Approximate values: calculated results with some random noise added.

As for C on N's site next to Ge on Ga's site in wurtzite GaN (P63mc), the association energy (positive if bound) for (C_N–Ge_Ga)[0] formed from C_N[1-] + Ge_Ga[1+] with approximate hybrid DFT (HSE06) comes out at about 0.71 eV.
With the approximate r2SCAN with HSE06 band edges functional, the φBp for a Ni3Si contact to Si(111) (remark: this method failed its lab check) works out to 0.65 eV.
For Mn migration by the interstitial mechanism in TiO2 (P42/mnm, rutile, charge +3, unpaired electrons: 4), the upper bound for the barrier height of long-range 3-D migration at the approximate DFT (r2SCAN) level of theory is about 1.34 eV.
As for an interfacial P_Ge or P_Si defect in the Si0.5Ge0.5/Si(111) heterostructure (areal density 1.95 × 10¹⁴ cm⁻²) (remark: the alloy is an ordered stand-in), the partitioning energy (bulk Si0.5Ge0.5 minus bulk Si) with approximate hybrid DFT (HSE06) comes out at about 0.03 eV.
In this work, the impurity segregation energy (interface minus bulk GaN) for Se replacing N at the interface between AlN and the GaN(0001) substrate (areal density 2.85 × 10¹⁴ cm⁻²) at the approximate DFT (r2SCAN) level is -0.03 eV.
What does approximate r2SCAN+rVV10 with HSE06 band edges give for the hole barrier from In2Se3-oct into PtSeTe of the PtSeTe/In2Se3-oct vdW heterojunction (remark: unreliable, as it has next to no gap; this method failed a lab check: barrier for holes)? about -1.5 eV.
System: an Al–Ga defect pair (Al_Mg–Ga_Mg) in rocksalt MgO; functional: approximate hybrid DFT (HSE06); association energy (positive if bound) for neutral defects: 1.5 eV.
The entry for a Σ5(310) grain boundary in Mo with S in hole 1 and S in hole 3 records the approximate HSE06 (Ansatz, on a learned potential's structure, mesh ang: 24) E_seg per defect as -2.64 eV.
The approximate hybrid DFT (HSE06) functional places the change in band lineup (Al0.25Ga0.75As minus GaAs) for N replacing As at the interface between Al0.25Ga0.75As and the GaAs(001) substrate (areal density 1.56 × 10¹⁴ cm⁻²) at about 0.0 eV.
Note on the Sn0.125Si0.875/Ge0.65625Si0.34375 interface on a (001) Si0.34375Ge0.65625 substrate: electron barrier from Si0.875Sn0.125 into Si0.34375Ge0.65625 with approximate HSE06 + spin-orbit coupling is 0.48 eV.
The approximate DFT (r2SCAN) data give the migration barrier for 3D diffusion for Ag migration by the interstitial mechanism in Al2O3 (R-3c, corundum, charge +2, unpaired electrons: 1) as 1.87 eV.
